Machine-learning estimates (not first-principles results):

Q: What does ML-r2SCAN+rVV10 give for monoclinic AgTeO2F (P21/m)?
A: The valence band DOS mass is 6.1 m_0.